Provenance: each value below was estimated by a machine-learned model emulating the named method, and none was calculated or measured. Some random noise has been added.

Turning to one Pd atom in an interstitial position at the interface of WSi2 on Ge(100) (remark: an idealized interface), the ML-predicted r2SCAN interface segregation energy amounts to about -2.0 eV.
Applied to substitutional selenium on the oxygen site complexed with an interstitial vanadium atom in B4 ZnO, ML-predicted HSE06 gives the association energy for neutral defects (positive means attraction) as -0.4 eV.
Going by ML-predicted HSE06, the complex binding energy for neutral pair from neutral constituents (energy cost of separating the pair) for interstitial Fe next to interstitial Ti in diamond-cubic Ge (Fd-3m) should be 1.72 eV.
Density functional theory with ML-predicted r2SCAN puts the relaxed work of separation for Hf-ended aluminium diboride-structured HfB2(0001) covered first with 0.62 ML of S and then with In(101) (remark: not checked against measurements) at about 0.92 J/m².
For a film of Pt(111) on fluorite-structured SrF2(110) with O at 12.8 atoms per nm² at the interface (remark: not checked against measurements), the interfacial work of separation at the ML-predicted r2SCAN level of theory is 0.5 J/m².
If you need the pair binding energy (energy of the isolated neutral defects minus that of the neutral pair) for monolayer MoTe2 in which the Te vacancy has captured a single W adatom, ML-predicted HSE06 gives 1.2 eV.
Turning to interstitial Fe next to interstitial Ta in α-Al2O3 (R-3c), the ML-predicted HSE06 association energy (neutral defects, > 0 is attractive) amounts to 0.0 eV.
